Estimates for ideal, clean interfaces

Crystal  Functional  Remark  Work of separation [J/m²]
V2AlC(0001)/Zr3GeO8(101)  surrogate r²SCAN+rVV10  this method failed a lab check: work of separation  2.91
P63/mmc PtSb(10-10) on I-42d AgAlSe2(110)  surrogate r²SCAN+rVV10  this method failed a lab check: work of separation  0.8